tetragonal Ca4Sb2O(001) grown on cubic BeS(111)B / ML-r2SCAN+rVV10 / interface dipole -0.7 eV
Ca4Pd2N (I4/mmm) / ML-r2SCAN / Young modulus 69 GPa
CaBi2ZrTe6 (R3) / ML-r2SCAN / R (below E_g) 0.33
Ti2In2PdRh2O12 (P21/c) / ML-r2SCAN / V/N 11 A^3/atom
Rb3Mg2F7 (I4/mmm) / ML-r2SCAN + SOC / spin-orbit-induced spin splitting in the valence band 0.0 meV
Rh2IrTi (R-3m) / ML-r2SCAN / Re(ε) at 633 nm 5
TaAgB (P-3m1) / ML-r2SCAN / bare conduction-electron plasma energy E_p 4.2 eV
cubic SrPd2(100) grown on L12 VIr3(100) / ML-r2SCAN+rVV10 / smallest cross-interface atomic separation 2.6 Å
Mg2GeO4 (Fd-3m), Sn interstitial defect / ML-r2SCAN, against HSE06's band edges / distance of the deepest charge transition level from the closer band edge 2.1 eV
NbFeCu (Cmcm) / ML-r2SCAN / reflection dip wavelength λ_dip 485 nm
BaGe2 (Cmcm) / ML-r2SCAN / imaginary permittivity ε″ at 633 nm 11
Ac2In4CBr7Cl2 (P-1) / ML-r2SCAN + SOC / k-linear spin-splitting coefficient of the valence band 0.000 eV Å
YRhPt (I4mm) / ML-r2SCAN / first (lowest) plasmon energy 11 eV
C13H20Br2O5 (P1) / ML-r2SCAN+rVV10 / dE_g/dP -47 meV/GPa
Ti3SbIr12 (P4/mmm) / ML-r2SCAN / imaginary part of the dielectric constant due to interband transitions at 1 eV 38
MnRu5Si4 (P4/mmm) / ML-r2SCAN / DOS at the Fermi level 0.30 per eV per atom